- Ti4TaNi4P4 (I4/m): ML-r2SCAN meta-GGA unscreened plasma frequency 2.42 eV